In place of calculations or measurements, all entries below give a machine-learned model's estimate of what the named method would yield. Some random noise has been added.

For the binding energy (positive if they attract) (between neutral defects) of a vacancy of Ti next to As on O's site in anatase TiO2 (I41/amd), ML-predicted HSE06 hybrid DFT yields 6.58 eV.
Density functional theory with ML-predicted HSE06 hybrid DFT puts the Eb (neutral pair from neutral constituents, positive means attraction) for the Y_Ca–Bi_F pair in cubic calcium difluoride at 3.75 eV.
Note that the ML-predicted HSE06 hybrid DFT complex binding energy (energy released on pairing) for neutral pair from neutral constituents for the Mn<sub>Ca</sub>-W<sub>Ca</sub> complex in fluorite CaF<sub>2</sub> is 0.54 eV.
With exchange and correlation described by ML-predicted r2SCAN meta-GGA, the relaxed separation work for a layer of Cu(001) on a substrate of C-terminated WC(0001) with 4.9 H atoms per square nanometre sandwiched between them (remark: not checked against measurements) is 2.90 J/m2.
The table lists the ML-predicted HSE06 hybrid DFT stepwise interstitial binding energy for a cluster of one Ga substituted next to a vacancy in Si after capturing an extra Mn atom between lattice sites (remark: all defects neutral) as about 3.0 eV.
Estimated impurity-modified work of separation for a film of Au(111) on B-terminated W2B(001) with F at 13.0 atoms per nm² at the interface (remark: this method has passed no lab check, and failed one on pairs that react) (ML-predicted r²SCAN+rVV10): 0.35 J/m2.
In ML-predicted HSE06 hybrid DFT, the E_b for neutral defects (positive means attraction) associated with the Hf–Nb complex (Hf_N–Nb_i) in N2OSi2 (Cmc2_1) is 4.0 eV.
The ML-predicted r2SCAN meta-GGA number for the work of separation of the Ag(001)/WSi2(001) boundary decorated with S at an areal density of 14.1 nm^-2 (remark: not checked against measurements) is 0.69 J/m2.
The table lists the ML-predicted r2SCAN meta-GGA dopant segregation energy (best interface site relative to the semiconductor interior, negative if the interface is preferred) for the O_i defect at the interface of Si(001) with an overlayer of La3In (remark: an idealized interface) as -1.4 eV.
In the ML-predicted HSE06 hybrid DFT description of an Ag–Fe defect pair (Ag(W)–Fe(W)) in 2H-tungsten diselenide, the pairing energy for neutral pair from neutral constituents (isolated defects minus complex) is 1.40 eV.
